Rough figures, taken from calculations and perturbed at random.

We consider Ca on Al's site next to Mg on Al's site in wurtzite AlN (P63mc), for which the approximate PBE0 ε(0/+1) − E_v is about 1.11 eV.
Modelling the Ca_Al-V_N associate in wurtzite AlN (P6₃mc) with approximate PBE0, one finds that the ε(+1/+2) − E_v is about 1.70 eV.
For the Al_Sn-N_O associate in rutile SnO₂ (P4₂/mnm) (remark: Al_Sn–N_O(+3) has rearranged away from the named sites), the approximate HSE06 ε(+3/+4) − E_v is about 1.22 eV.
With approximate r²SCAN, the ε(+1/+2) − E_v for the Hf_In-N_O associate in bixbyite In₂O₃ (Ia3̄) is about 0.30 eV.
This section concerns the Ge_Al-Zr_Al associate in alpha-Al₂O₃, whose ε(0/+2) − E_v in approximate HSE06 is 4.48 eV.
Checked the approximate r²SCAN ε(-2/0) − E_v for the Al_Hf-La_Zr associate in monoclinic ordered Hf₀.₅Zr₀.₅O₂ (Pc, ordered mixed crystal) (remark: Al_Hf–La_Zr(0) can rearrange into a lower defect; the host may rearrange around Al_Hf–La_Zr(0); Al_Hf–La_Zr can rearrange into a lower defect) and got about 0.90 eV.
Approximate r²SCAN ε(0/+1) − E_v for Sc on Hf's site in HfO2 (Pca21) (remark: the host may rearrange around Sc_Hf(+1)): about -0.1 eV.
